Estimates from a network trained on simulations (not simulated directly):

Calculations on As₂SnSr(311) surface [Fdd2] (from the bulk band edges) with ML-hybrid DFT (HSE06) yield an IP of 4.52 eV.
With ML-DFT (r2SCAN), we obtain for GeO₅Pr₂(110) surface [Cmc2₁] (from the bulk band edges) (remark: 4f levels left out) an IP of 5.66 eV.
With ML-hybrid DFT (HSE06), we obtain for the (110) surface of Ca(N3)2 [Fddd] (from the bulk band edges) an IP of 7.04 eV.
With ML-r²SCAN+rVV10, we obtain for O₃Sn₄Te(110) surface [Pmn2₁] (from the bulk band edges) an IP of 4.74 eV.